Surrogate-model predictions

Formula	Case	Method	Neutral complex dissociation energy [eV]
α-GaN	1NN complex of substitutional C on the Ga site with the C_i defect	ML-estimated HSE06	3.64